Machine-learning estimates for real and hypothetical materials (not calculations).

Crystal & Functional & Remark & CBO (KTaO₃ relative to LaAl₀.₇₅Y₀.₂₅O₃) [eV] \\
\hline
LaAlₓY₁₋ₓO₃ (x = 0.75)/KTaO₃ heterojunction, (001) orientation, at the in-plane lattice constant of SrTiO₃ & an ML model of a dielectric-dependent hybrid + spin-orbit coupling & this method failed a lab check & -2.68 \\